Formula, Theory, Remark, Mass density (ρ) [g/cm³]
melt-quenched amorphous Sb38As18Ge8Se36, ML-r²SCAN+rVV10, a learned potential made the glass, 5.3
melt-quenched amorphous 35.1Ta2O5–50.7TiO2–14.2Bi2O3 (mol%), ML-r²SCAN+rVV10, a learned potential made the glass, 6.9
amorphous Ge16Se42S42, ML-r²SCAN+rVV10, a learned potential made the glass, 3.3
melt-quenched amorphous 91.9SrO–8.1P2O5 (mol%), ML-r²SCAN+rVV10, a learned potential made the glass, 4.4